Estimates, from a fitted model

For each compound: ML-estimated fundamental band gap [eV]; ML-estimated highest phonon frequency [cm⁻¹]; ML-estimated bulk modulus [gigapascals]; ML-estimated thermal conductivity [W/(m K)]
As3GaLa2 0.44, 240, 73, 1.66
CaCuAs0.03P0.97 (P63/mmc) 1.63, 300, 77, 4.54
GdLaSe8V2 0.77, 310, 56, 1.13
BaTi0.97Sb0.03S3 0.34, 390, 58, 0.380
Fe4NaO14Rb3S2 2.39, 1100, 58, 2.38
Ba2.55S4Sr0.45Tl2 2.49, 270, 35.1, 0.70
Si0.01C0.99 5.28, 1400, 434, 1421
CsHoMgTe3 2.11, 220, 20.0, 0.81